Machine-learning estimates for materials that may not exist

* SrGaCu2Al (I-4m2): ML-r2SCAN meta-GGA width of the photon-energy range with hyperbolic dispersion 0.000 eV
* Au7Ge2B2 (Cmmm): ML-r2SCAN meta-GGA width of the photon-energy range with hyperbolic dispersion 0.000 eV
* Zr3Ti2Ga3Mo3Pt4 (Ima2): ML-r2SCAN meta-GGA width of the photon-energy range with hyperbolic dispersion 0.000 eV
* La2Rh2Bi (Immm): ML-r2SCAN+rVV10 width of the photon-energy range with hyperbolic dispersion 0.044 eV
* Tm5SnBi2 (Pbam): ML-r2SCAN+rVV10 width of the photon-energy range with hyperbolic dispersion 0.000 eV
* Sr2AlPt3Zn4 (P-4m2): ML-r2SCAN meta-GGA width of the photon-energy range with hyperbolic dispersion 0.000 eV
* Ba3Lu2O7 (I4/mmm): ML-r2SCAN meta-GGA width of the photon-energy range with hyperbolic dispersion 0.125 eV
* Pd3Pt3Zn2 (Pmmm): ML-r2SCAN meta-GGA width of the photon-energy range with hyperbolic dispersion 0.000 eV
* Y4CdS2 (Cmcm): ML-r2SCAN meta-GGA width of the photon-energy range with hyperbolic dispersion 0.000 eV
* Ti6Sb5 (Immm): ML-r2SCAN meta-GGA width of the photon-energy range with hyperbolic dispersion 0.000 eV
* VZrPbC (P-3m1): ML-r2SCAN meta-GGA width of the photon-energy range with hyperbolic dispersion 0.000 eV
* Ta12VReGe26 (P63/mmc): ML-r2SCAN meta-GGA width of the photon-energy range with hyperbolic dispersion 0.000 eV